Estimates for ideal, clean interfaces

compound  theory  remark  interfacial work of separation [J/m²]
cubic La(110)/LiZnN(100)  estimated r2SCAN+rVV10  this method failed a lab check: work of separation  2.56
Nb(110) on MgTiO3(0001) (ilmenite structure)  estimated r2SCAN+rVV10  this method failed a lab check: a work of adhesion's change between two substrates  1.73